SrTe2 (Pnma) was studied in ML-hybrid DFT (HSE06), where its predicted VBM–CBM gap equals 0.71 eV.
Within ML-hybrid DFT (HSE06), CrFeOSe2 (C2/m) is found to have a predicted VBM–CBM gap of 0.10 eV.
Within ML-hybrid DFT (HSE06), In8As7N (F-43m) is found to have a predicted VBM–CBM gap of 0.00 eV.
Within ML-hybrid DFT (HSE06), Sc2CuGe (P21/m) is found to have a predicted VBM–CBM gap of 0.00 eV.
Within ML-hybrid DFT (HSE06), LiH2At (P-1) is found to have a predicted VBM–CBM gap of 4.78 eV.
FeDy31O48 (R-3) was studied in ML-hybrid DFT (HSE06) (remark: 4f levels left out), where its predicted VBM–CBM gap equals 4.08 eV.
Within ML-hybrid DFT (HSE06), Ca3Ag2Br8 (C2/m) is found to have a predicted VBM–CBM gap of 4.47 eV.
Ga2AgSbSe2 (I-4m2) was studied in ML-hybrid DFT (HSE06), where its predicted VBM–CBM gap equals 0.56 eV.
HfPdAl2 (Cmcm) was studied in ML-hybrid DFT (HSE06), where its predicted VBM–CBM gap equals 0.00 eV.
Within ML-DD-RSH-CAM, K2FeGeO4 (C2221) is found to have a predicted VBM–CBM gap of 4.28 eV.
Within ML-hybrid DFT (HSE06), Cu2Sr2BaAs2O12 (P-1) is found to have a predicted VBM–CBM gap of 2.28 eV.
NaO3H (P1) was studied in ML-HSEsol, where its predicted VBM–CBM gap equals 3.86 eV.
tin nitride (Sn3N4) (P63/m) was studied in ML-DD-RSH-CAM, where its predicted VBM–CBM gap equals 2.17 eV.
Cd2Hf3Na8Si4Se9 (C2) was studied in ML-DD-RSH-CAM with spin-orbit coupling, where its predicted VBM–CBM gap equals 1.15 eV.
Within ML-hybrid DFT (HSE06), VSnTlCl6 (P312) is found to have a predicted VBM–CBM gap of 1.67 eV.
Within ML-hybrid DFT (HSE06), Nb2SrN4 (Pnma) is found to have a predicted VBM–CBM gap of 1.89 eV.
Within ML-hybrid DFT (HSE06), Li4Se5S (R3m) is found to have a predicted VBM–CBM gap of 1.18 eV.
Within ML-hybrid DFT (HSE06), Bi2TlTe3 (P-3m1) is found to have a predicted VBM–CBM gap of 0.00 eV.
Within ML-hybrid DFT (HSE06), zinc thiogallate (ZnGa2S4) (P2/m) is found to have a predicted VBM–CBM gap of 2.86 eV.
CrAlGd3S7 (P1) was studied in ML-hybrid DFT (HSE06), where its predicted VBM–CBM gap equals 1.90 eV.
Within ML-hybrid DFT (HSE06), TiZrGe2Te2 (P4mm) is found to have a predicted VBM–CBM gap of 0.00 eV.
PbFeVPaO8 (I-4) was studied in ML-hybrid DFT (HSE06), where its predicted VBM–CBM gap equals 0.67 eV.
Y5La5Sb8As2 (Pc) was studied in ML-hybrid DFT (HSE06), where its predicted VBM–CBM gap equals 0.00 eV.
In8Cr5 (R3m) was studied in ML-hybrid DFT (HSE06), where its predicted VBM–CBM gap equals 0.00 eV.